formula  symmetry  case  theory  remark  result
K$_8$Ta$_2$WSe$_{12}$  Cc, No. 9  (310) facet  ML-r²SCAN+rVV10  -  surface energy per unit area 0.27 J/m²
InAs/In$_{0.25}$Al$_{0.5625}$Ga$_{0.1875}$As heterostructure, pseudomorphic on InP(001)  -  -  ML-HSE06 with spin–orbit coupling  this method failed a lab check  barrier height for electrons going from InAs to In$_{0.25}$Al$_{0.5625}$Ga$_{0.1875}$As 0.82 eV
Sc$_8$Sn$_2$Te  C2/m, No. 12  -  ML-r2SCAN  -  estimated band gap 0.00 eV
YMg5  P4/mmm  -  ML-r2SCAN  -  incompressibility 41.1 GPa
interface between Ga(010) and TaSi$_2$(0001)  -  -  ML-r²SCAN+rVV10  this method failed a lab check  ideal work of separation 2.51 J/m²
MoSe2  R3m  Pd on Mo's site  ML-r²SCAN+rVV10 with HSE06 band edges  further charges may be stable  (1+/0) thermodynamic transition level above the valence band edge 0.11 eV
BeAu on top of Si(111), with Ir segregation  -  -  ML-r2SCAN  -  interfacial energy σ 0.14 J/m²
AuCu$_3$ on top of AlGaAs$_2$(110)  -  -  ML-r²SCAN with HSE06 band edges  this method failed a lab check  Schottky barrier to the conduction band 0.99 eV
Mn$_8$Na  R$\bar{3}$, No. 148  (10$\bar{1}$1) facet  ML-r2SCAN  -  workfunction 3.23 eV
SbPO$_5$  Pnma, No. 62  -  ML-HSE06  without LO-TO splitting  top zone-centre optical mode 1210 cm⁻¹
amorphous Al$_{21.6}$Mg$_{11.4}$Ba$_{4.7}$Si$_{4.7}$O$_{57.7}$  -  -  ML-r²SCAN with HSE06's shift  a learned potential made the glass; this method failed a lab check  estimated optical band gap (Tauc) 5.46 eV
La$_2$Sc$_3$In$_5$Sb$_{10}$  P$\bar{1}$, No. 2  -  ML-r²SCAN+rVV10  -  incompressibility 57 GPa
R-3m Ti8C5(01-12) on Fm-3m K2Te(111)  -  -  ML-r²SCAN+rVV10 with HSE06 band edges  this method failed a lab check  Schottky barrier to the conduction band 0.15 eV
AuAl$_2$(111)/1L BiOCl junction  -  -  ML-r²SCAN+rVV10 with HSE06 band edges  this method failed a lab check  Schottky barrier to the conduction band -0.37 eV
Ba2NpS6  P42/nmc  -  ML-HSE06  -  electronic part of the relative permittivity (ε$_{el}$) 5.71
Na$_2$Y$_7$Al$_7$Ge$_2$  P4/nmm, No. 129  -  ML-r²SCAN+rVV10  -  formation energy -0.55 eV atom⁻¹
amorphous Al$_{22.9}$B$_{20.3}$O$_{40.9}$N$_{15.9}$  -  -  ML-r²SCAN with HSE06's shift  a learned potential made the glass; this method failed a lab check  estimated optical band gap (Tauc) 5.35 eV
Fe$_2$OSe  Pm, No. 6  -  ML-r2SCAN  -  electronic part of the relative permittivity (ε$_{el}$) 9.0
Ra$_2$GaNbO$_6$  P$\bar{1}$, No. 2  -  ML-r2SCAN  -  low-frequency dielectric constant 32.8
Cs$_4$SnO$_4$  Fddd, No. 70  -  ML-HSE06  -  estimated band gap 3.91 eV
NaYIn2S6  P-1  -  ML-HSE06  -  electronic part of the relative permittivity (ε$_{el}$) 5.44
LiPaSeS$_2$  P2$_1$/m, No. 11  -  ML-r2SCAN  -  clamped-ion permittivity ε$_∞$ computed with the r2SCAN functional 7.73
KSbO$_3$/AgSbO$_3$ heterostructure, pseudomorphic on SrTiO$_3$(001)  -  -  an ML model of a dielectric-dependent hybrid with spin–orbit coupling  this method failed a lab check  barrier height for holes going from KSbO$_3$ to AgSbO$_3$ -0.98 eV
cubic MgAl$_2$O$_4$(111)/rhombohedral Ba$_3$P$_2$O$_8$(0001)  -  -  ML-r²SCAN+rVV10  this method failed a lab check  ideal work of separation 2.29 J/m²